Surrogate-model predictions

When a complex of one B atom in place of a host Si atom and the Fe_i defect at nearest-neighbour separation in 4H-SiC is calculated with surrogate HSE06 (remark: shallow levels aren't counted), the transition level for +1/0 relative to the VBM is 1.31 eV.